Neural-network predictions

ML-r²SCAN predicts that Ti4S3N (No. 71) has a vibrational free energy at 600 K of -75 meV per atom. ML-r2SCAN+rVV10 gives Hg3TeS2 (C2) an E of 28.0 GPa. ML-r²SCAN predicts that Ca2Cu5Ga4 (No. 123) has an energy of the lowest plasmon mode of 13.2 eV. ML-r2SCAN shifted to the HSE06 gap gives K2SrCaF6 (No. 14) a Δn(589 nm) of 0.0018. ML-HSE predicts that Sr substituting for Cs in Cs3AgPb4 (No. 59) (remark: further charges may be stable) has a (0/-) acceptor level below the conduction band of 0.01 eV. ML-r²SCAN gives Zr4GaSiN (Cmcm) a best-axis ρλ of 19.7 ×10⁻¹⁶ Ω m². ML-r2SCAN+rVV10 predicts that K2PtS2 (No. 71) has a S-wave velocity V_S of 2.18 km/s. ML-r2SCAN+SOC gives RhTh2O(SbO4)3 (No. 150) an energy separation of the spin-split valence bands of 12.33 meV.